Surrogate-model predictions

{"formula": "NbAs(001)/TaSi₂(101̄0) interface", "xc": "ML-estimated r²SCAN+rVV10", "interface separation energy [J/m2]": 4.3}
{"formula": "VB₂(101̄2)/Ni₃Sn₄(001) interface", "xc": "ML-estimated r²SCAN+rVV10", "interface separation energy [J/m2]": 3.3}
{"formula": "Pm-3m ScPd3(100) on P4/nmm SnO(001)", "xc": "ML-estimated r²SCAN+rVV10", "remark": "this method failed a lab check: work of separation", "interface separation energy [J/m2]": 2.1}
{"formula": "TaC(100)/Cu(110) interface", "xc": "ML-estimated r²SCAN+rVV10", "interface separation energy [J/m2]": 2.3}
{"formula": "CuAu₃(111)/W₅Si₃(110) interface", "xc": "ML-estimated r²SCAN+rVV10", "interface separation energy [J/m2]": 3.3}
{"formula": "Ti₃AlN(110)/Pr₂O₂Se(011̄1) interface", "xc": "ML-estimated r²SCAN+rVV10", "remark": "this method failed a lab check: work of separation", "interface separation energy [J/m2]": 2.2}
{"formula": "Ti₃O(0001)/Ti₆O(0001) interface", "xc": "ML-estimated r²SCAN+rVV10", "interface separation energy [J/m2]": 4.7}
{"formula": "Pd₃B(001)/Ir₂Si(001) interface", "xc": "ML-estimated r²SCAN+rVV10", "interface separation energy [J/m2]": 3.8}